Machine-learning estimates, not calculations

| compound | method | remark | work of separation [J/m²] |
|---|---|---|---|
| MoO$_3$(100) grown on Sb$_2$S$_3$(100) | ML-r2SCAN+rVV10 | - | 0.2 |
| Li(110) grown on NaAlF$_4$(010) | ML-r2SCAN+rVV10 | this method failed a lab check: work of separation | 0.35 |
| BaAg$_5$(11$\bar{2}$1) grown on BaHI(001) | ML-r2SCAN+rVV10 | this method failed a lab check: work of separation | 0.34 |
| I4/mcm Cr5B3(101) on Fm-3m Co2MnGa(110) | ML-r2SCAN+rVV10 | - | 4.88 |
| Fm-3m Pd(100) on Pm-3m KMgH3(110) | ML-r2SCAN+rVV10 | this method failed a lab check: work of separation | 2.32 |
| NiAl(110) on MgB-ended MgB2(10−14) (aluminium diboride structure) | ML-r2SCAN+rVV10 | this method has passed no lab check, and failed one on pairs that react | 2.3 |
| RbBr(110) grown on PbZrO$_3$(100) | ML-r2SCAN+rVV10 | - | 0.42 |
| AuSn$_4$(001) grown on Hf(0001) | ML-r2SCAN+rVV10 | - | 2.86 |
| F-43m BeSe(110) on Fm-3m SrF2(110) | ML-r2SCAN+rVV10 | - | 0.28 |
| Mg$_3$NF$_3$(100) grown on SnF$_3$(100) | ML-r2SCAN+rVV10 | - | 0.77 |
| HoS(100) grown on Pd$_4$S(001) | ML-r2SCAN+rVV10 | - | 2.53 |
| Fm-3m Pd(100) on P63/mcm Zr5Si3(0001) | ML-r2SCAN+rVV10 | - | 5.09 |